ML estimates for real and hypothetical materials:

amorphous Si18Sb6S67Te9
functional: an ML model of a learned potential
density: 2.5 g/cm³

gallium arsenide/Al<sub>0.1875</sub>Ga<sub>0.8125</sub>As heterojunction, strained to In<sub>0.625</sub>Al<sub>0.375</sub>As (001)
functional: ML-HSE06 with spin–orbit coupling
remark: this method failed a lab check
hole barrier from the first layer into the second: 0.1 eV

CdBeO2 in I-42d, temperature: 300
functional: ML-r2SCAN+rVV10
mean lattice thermal conductivity with one isotope of each element at 300 K by the Boltzmann equation in r2SCAN: 9 W/(m K)

KCeAlCuF9 in C2/c
functional: ML-r2SCAN+U
bulk modulus: 59 GPa

Au<sub>3</sub>Hf/a-Al<sub>2</sub>O<sub>3</sub> gate stack
functional: ML-r2SCAN
remark: a learned potential made the glass; this method failed a lab check
effective work function: 4.3 eV

Rh<sub>3</sub>Se<sub>8</sub> on top of InAlAs<sub>2</sub> (110)
functional: ML-r2SCAN
interface energy: 0.5 J/m²

In<sub>0.6875</sub>Al<sub>0.0625</sub>Ga<sub>0.25</sub>As/In<sub>0.75</sub>Ga<sub>0.25</sub>P heterojunction, strained to InP (001)
functional: ML-HSE06 with spin–orbit coupling
remark: this method failed a lab check
electron barrier from the first layer into the second: 0.4 eV

AlCuZr in #62, (210) slab
functional: ML-r2SCAN
work function: 4.2 eV

PbF2 in Fm-3m
functional: ML-PBE0
static dielectric constant: 32

β-cadmium orthotellurate
functional: ML-r2SCAN
mean lattice thermal conductivity with one isotope of each element at 300 K by the Boltzmann equation in r2SCAN: 4 W/(m K)

MgBaO<sub>3</sub> in #148, Ba<sub>i</sub> diffusion, ion charge: 1, path: the easiest
functional: ML-r2SCAN on a learned potential's paths
migration barrier: 0.7 eV

aluminum (001) on barium oxide (110)
functional: ML-r2SCAN+rVV10 with HSE06 band edges
electron barrier: 0.1 eV

STO in #146
functional: ML-r2SCAN
static dielectric constant: 37

potassium (110) on Pb-ended lead titanate (100)
functional: ML-r2SCAN+rVV10 with HSE06 band edges
electron barrier: 0.5 eV

MnCu<sub>2</sub>Te<sub>2</sub> in #166, N<sub>Te</sub>
functional: ML-r2SCAN with HSE06 band edges
remark: further charges may be stable
transition level above valence band (0/-1): 0.0 eV

bcc aluminum, dilute Co impurity
functional: ML-r2SCAN
heat of solution from its element: -0.8 eV